orthorhombic BaH2O (space group No. 62)
functional: ML-r2SCAN
elastic constant C66: 21.4 GPa

monoclinic SnIn3Ir2Mg2 (space group No. 8)
functional: ML-r2SCAN
elastic constant C66: 36.2 GPa

orthorhombic W4Pt8Co11 (space group No. 38)
functional: ML-r2SCAN
elastic constant C66: 112.8 GPa

orthorhombic PbMn3P3O12 (space group No. 74)
functional: ML-r2SCAN+U
elastic constant C66: 44.7 GPa

tetragonal Au5Mo4Zr6 (space group No. 139)
functional: ML-r2SCAN
elastic constant C66: 63.3 GPa

Pb5ZnAl6 (space group Immm)
functional: ML-r2SCAN
elastic constant C66: 13.9 GPa

tetragonal CdAg3La2Si4 (space group No. 115)
functional: ML-r2SCAN
elastic constant C66: 45.0 GPa

Pr2Pd2In (space group P4/mbm)
functional: ML-r2SCAN
elastic constant C66: 35.4 GPa

Sc5Fe3C4 (space group P4/mbm)
functional: ML-r2SCAN
elastic constant C66: 75.7 GPa

cubic Cr5Nd5Te4Se6O5 (space group No. 216)
functional: ML-r2SCAN
elastic constant C66: 44.5 GPa

tetragonal Ga2La3Si (space group No. 123)
functional: ML-r2SCAN
elastic constant C66: 40.8 GPa

ErTiGe (space group Pnma)
functional: ML-r2SCAN
elastic constant C66: 86.8 GPa

tetragonal Zn2Te3Pd2O12F6 (space group No. 111)
functional: ML-r2SCAN
elastic constant C66: 43.4 GPa

tetragonal Zn3P2S8 (space group No. 118)
functional: ML-r2SCAN
elastic constant C66: 21.7 GPa

orthorhombic RuY2 (space group No. 25)
functional: ML-r2SCAN
elastic constant C66: 29.4 GPa

monoclinic C14H12CuN4O2 (space group No. 15)
functional: ML-r2SCAN+rVV10
elastic constant C66: 6.9 GPa

orthorhombic Ca6P5Se (space group No. 40)
functional: ML-r2SCAN
elastic constant C66: 33.8 GPa

monoclinic RhNi2Si2 (space group No. 12)
functional: ML-r2SCAN
elastic constant C66: 99.3 GPa

tetragonal RuMn2MgC (space group No. 123)
functional: ML-r2SCAN
elastic constant C66: 65.1 GPa

orthorhombic Zr2H6N4O4AsK (space group No. 43)
functional: ML-r2SCAN+rVV10 and r2SCAN
elastic constant C66: 25.9 GPa

orthorhombic Cu3NiY2 (space group No. 25)
functional: ML-r2SCAN
elastic constant C66: 21.8 GPa

BaCaMg (space group I4mm)
functional: ML-r2SCAN
elastic constant C66: 14.9 GPa

Ba4LiSb (space group I41/amd)
functional: ML-r2SCAN
elastic constant C66: 9.4 GPa

triclinic InZn2Al2F9 (space group No. 1)
functional: ML-r2SCAN
elastic constant C66: 23.4 GPa